iridium diphosphide (IrP2) [P2_1/c] | ML-r2SCAN | m_h 0.42 m_0